{"formula": "CuPd(110) in contact with rock salt-structured SrO(001)", "xc": "ML-r2SCAN+rVV10 with HSE06 band edges", "electron Schottky barrier [eV]": 2.64}
{"formula": "monoclinic Sc₃C₂", "sg": "C2/m, #12", "case": "(101̄) surface plane", "xc": "ML-LDA", "work function [eV]": 3.55}
{"formula": "In₀.₈₁₂₅Al₀.₁₈₇₅As₀.₅₆₂₅P₀.₄₃₇₅/GaSb₁₋ₓPₓ (x = 0.4375) interface, strained to In₀.₂₅Ga₀.₇₅As (001)", "xc": "ML-HSE06+SOC", "remark": "this method failed a lab check", "valence band offset ΔE_v (positive if lower in GaSb₀.₅₆₂₅P₀.₄₃₇₅) [eV]": -0.47}
{"formula": "monoclinic Zn₃Se₂S", "sg": "Cc, #9", "case": "S antisite on the Zn site", "xc": "ML-r2SCAN with HSE06 band edges", "remark": "further charges may be stable", "(+/0) level relative to the valence band maximum [eV]": 0.52}
{"formula": "rhombohedral AlIrSe₃", "sg": "R3m, #160", "xc": "ML-r²SCAN", "optical dielectric constant calculated with r2SCAN": 9.8}
{"formula": "YAl0.5Sc0.5O3/K0.5Ag0.5SbO3 on KTaO3(001)", "xc": "an ML model of a dielectric-dependent hybrid+SOC", "remark": "this method failed a lab check", "valence band offset ΔE_v (positive if lower in K₀.₅Ag₀.₅SbO₃) [eV]": -0.59}
{"formula": "amorphous Ho0.7Be0.3O1.35 on Si3Ge", "xc": "ML-r2SCAN with hybrid band edges", "remark": "a learned potential made the glass; this method failed a lab check; 4f levels left out", "conduction-edge offset (Ho₀.₇Be₀.₃O₁.₃₅ relative to Si₃Ge) [eV]": 2.20}
{"formula": "2L-Cu₂WSe₄", "xc": "ML-r2SCAN+rVV10", "remark": "this method failed a lab check", "work of separation W_sep [J m-2]": 0.308}
{"formula": "orthorhombic Fr₂AsRuF₁₂", "sg": "Imma, #74", "xc": "ML-r2SCAN+rVV10", "hole effective mass m_p* [m₀]": 31.2}
{"formula": "cubic YInFe₂F₁₂", "sg": "Fm3̄m, #225", "xc": "ML-r2SCAN+U", "K_0 [GPa]": 93}
{"formula": "rhombohedral MgZnO₂", "sg": "R3̄m, #166", "case": "C-for-O substitution", "xc": "ML-HSE06", "remark": "further charges may be stable", "(+/0) level relative to the valence band maximum [eV]": 2.05}
{"formula": "monoclinic Na₂Y₂PuSe₂S₄", "sg": "Cc, #9", "case": "(010) surface plane, from the bulk band edges", "xc": "ML-HSE06", "ionization energy [eV]": 5.83}
{"formula": "Ba3Hf3Al2H24", "sg": "Pmn21", "xc": "ML-r²SCAN", "hole effective mass m_p* [m₀]": 1.90}
{"formula": "crystalline NbRu on top of amorphous SiO₂", "xc": "ML-r²SCAN", "remark": "a learned potential made the glass", "work of separation with slabs frozen at the interface geometry [J m-2]": 2.13}
{"formula": "P63/mmc Ta4AlC3(0001) on C2/c Cu6Sn5(110)", "xc": "ML-r2SCAN+rVV10", "remark": "this method failed a lab check", "W_sep [J m-2]": 3.26}
{"formula": "NiGa2O4", "sg": "Fd-3m", "xc": "ML-r²SCAN", "predicted VBM–CBM gap [eV]": 1.92}